Surrogate-model predictions

When MgAg (100) on GaSe (0001) [P6_3/mmc] is calculated with surrogate r²SCAN+rVV10 (remark: this method failed a lab check: work of separation), the W_sep is 0.53 J/m^2.
We ran surrogate r²SCAN+rVV10 on BP (111)B on SrIn2P2 (0001) and found that its W_sep is 1.78 J/m^2.
When tetragonal MoO2 (101) on Au2O3 (010) is calculated with surrogate r²SCAN+rVV10 (remark: this method failed a lab check: work of separation), the W_sep is 2.49 J/m^2.
When NdSe (100) on NbAu2 (11-20) is calculated with surrogate r²SCAN+rVV10, the W_sep is 2.13 J/m^2.